{"formula": "ScFeN₂", "sg": "R-3m, no. 166", "case": "evaluated at temperature T = 300 K", "xc": "ML-DFT-r2SCAN", "lattice contribution to the thermal diffusivity [mm²/s]": 4}